Surrogate-model predictions

beta-Si3N4, complex of Si on the N site and a Sn atom occupying a Si site; estimated HSE06 (remark: shallow levels aren't counted); transition level above valence band (-1/-3) 4.99 eV
θ-Al2O3, C on Al's site next to Sc on Al's site; surrogate HSE06 (remark: shallow levels aren't counted); ε(0/-1) measured down from the conduction band edge 1.93 eV
SiGe, ordered as zinc blende (the real alloy is random), As on Ge's site next to interstitial F; estimated HSE06 (remark: shallow levels aren't counted); transition level above valence band (+2/0) 0.02 eV
monoclinic Ga2O3, Fe at an interstitial site in the first coordination shell of the N_O substitutional defect; surrogate HSE06; association energy for N_O(0) + Fe_i(+2) → N_O–Fe_i(+2) 0.32 eV
2H-WS2, first-neighbour pair formed by the K_i defect and K at an interstitial site; ML-predicted HSE06; binding energy (Fermi level at mid-gap) -0.38 eV
red copper oxide (Pn3̄m), pair made of a Zr substitutional on Cu and interstitial vanadium; ML-predicted HSE06; binding energy E_b (neutral defects, positive if bound) 1.23 eV
zincblende zinc telluride, diffusion of interstitial vanadium, charge state +2; ML-estimated r²SCAN; migration barrier 0.88 eV
rutile GeO2 (P42/mnm), Al-on-Ge substitution adjacent to the Nb-on-Ge substitution; ML-predicted HSE06; association energy for Al_Ge(-1) + Nb_Ge(+1) → Al_Ge–Nb_Ge(0) 0.5 eV
wurtzite AlN, one Ag atom in place of a host Al atom in the first coordination shell of substitutional Ga on the Al site; surrogate HSE06 (remark: shallow levels aren't counted); charge transition level (+1/0) below the conduction band minimum 5.21 eV
bulk 2H-WSe2, Ga on W's site next to N on Se's site; ML-HSE06; fixed-charge binding energy (q = -2) -0.24 eV
zinc-blende CdTe, Ag_Cd-Be_Cd complex; ML-HSE06; neutral-state association energy 0.09 eV
zircon-type ZrSiO4, Cd_Zr-Ga_Si complex; surrogate HSE06; defect-pair binding energy for Cd_Zr(-1) + Ga_Si(-1) → Cd_Zr–Ga_Si(-2) -0.08 eV
diamond, Mn interstitial with charge +2; ML-HSE06; migration energy 1.64 eV
diamond cubic Si (Fd-3m), interstitial Cu next to interstitial Cu; ML-HSE06; binding energy for all-neutral constituents 0.63 eV
4H-SiC (P63mc), Be_Si-O_Si complex; ML-predicted HSE06; binding energy (attraction positive) for Be_Si(-2) + O_Si(+1) → Be_Si–O_Si(-1) 1.53 eV
wurtzite GaN, one Ge atom in place of a host Ga atom paired with an extra Na atom between lattice sites at nearest-neighbour distance; ML-predicted HSE06; pair binding energy (Ge_Ga(+1) + Na_i(+1) + 2 e⁻ → Ge_Ga–Na_i(0)) -0.36 eV